Approximate values from a learned model.

Calculations on GeHoLi₃O₁₄W₃ (Cmc2₁) with ML-r²SCANh yield a static dielectric constant of 21.4.
Calculations on Ba₃FGdNaO₁₂V₃ (P3̄) with ML-r²SCAN and HSE06 yield a static dielectric constant of 11.8.
Calculations on InSc₃Se₆ (Cmc2₁) with ML-r²SCAN and r²SCAN+rVV10 yield a static dielectric constant of 19.6.
With ML-r²SCAN, we obtain for F₆RaSn (R3̄) a static dielectric constant of 7.6.
Calculations on In₃Li₂NaSe₆ (P6̄) with ML-r²SCANh yield a static dielectric constant of 17.5.
Calculations on Ce₃F₄₂In₂Mn₇Na₁₅ (P1̄) with ML-r²SCAN+U, with HSE06's ε∞ yield a static dielectric constant of 9.9.
Calculations on Ni₃O₉Y₄ (P321) with ML-r²SCAN+U and HSE06 yield a static dielectric constant of 17.6.
With ML-r²SCAN, we obtain for LuScN2 (R-3m) a static dielectric constant of 58.3.